Rough figures, taken from calculations and perturbed at random.

For a complex of a substitutional germanium impurity and a substitutional germanium impurity (GeC–GeC) in C (carbon) (Fd-3m), we find the approximate HSE06 hybrid DFT E_bind for Ge_{C}⁰ + Ge_{C}⁰ + h⁺ → (Ge_{C}-Ge_{C})¹⁺ (positive means attraction) to be about -1.85 eV.
Method: approximate HSE06 + spin-orbit coupling; property: conduction band offset (Al0.125Ga0.875P relative to In0.5Ga0.5P); structure: the InGaP (In content 50%)/AlGaP (Al content 12.5%) interface, pseudomorphic on GaP0.875Sb0.125(001); value: 0.06 eV.
For P migration by the interstitial mechanism in CaF2 (Fm-3m, fluorite-type, charge +5) (remark: 7 of the search's elastic bands or relaxations gave no result, which could hide a lower path; In r2SCAN a form with the displaced host atom further from the guest, or the host further rearranged, lies up to 0.1 eV below the lowest compact form; In r2SCAN the search met a form with two or more host atoms on other elements' sites, 2.6 eV under the path's top), the approximate HSE06 hybrid DFT migration barrier for 3D diffusion is 2.88 eV.
In approximate r2SCAN meta-GGA, the vacancy–solute binding energy (positive values indicate attraction) associated with the gallium–vacancy pair moving on the titanium sublattice in hcp titanium is 0.1 eV.
